Estimates, from a fitted model

For each compound: ML-estimated mean atomic volume [Å³]; ML-estimated melting temperature [kelvin]
CaMg2Ag4P2O10 = 12.52, 1316
Li2Dy2Ge3 = 19.10, 1566
InZnAlS₄ = 22.3, 1431
Co₃FeSc₈Si₆ = 16.51, 1696
Cr₂SiS₃O₁₄ = 11.92, 1195
YH₂ClO₂ (P2₁/m, #11) = 11.88, 990
RhS₃Cl₁₁ = 26.0, 345
H6C2SeCl2O = 12.97, 327
Cu₄SiP₁₀ = 17.15, 1204
Sm6Br7 = 30.9, 1288
SbH₁₀Cd₂Cl₄NO₂ (P2₁/c, #14) = 14.38, 546
W₂₁V₅S₂₃ = 17.64, 1657
LuFe0.9Mn0.1O3 = 11.23, 1978
Cs₄Ti₁.₂V₁.₈Te₁₄ = 36.7, 900
CoH₂WSeO₇ = 11.38, 866
V₂NiH₂F₁₄ = 12.54, 473
MoTm₂Pr₆O₁₅ = 14.83, 2137
RbNaNbOF5 = 16.49, 910
MnCO₆Sb₂H₇Br₀.₇₅I₀.₂₅ = 13.02, 633
Ag₂GeO₄ = 12.79, 1077
Cs₂Cu₃H₁₆C₄I₈N₄ = 19.31, 567
N₃H₈PtI₂C₂O₄ = 13.61, 561
Bi₆ClCu₃S₁₀ = 23.1, 998
Ta₂NiPb₃O₉ = 13.22, 1670